Sb2Te3 monolayer/HfN(100) interface by ML-r2SCAN+rVV10 with HSE06 band edges (remark: this method failed a lab check) => electron Schottky barrier -0.41 eV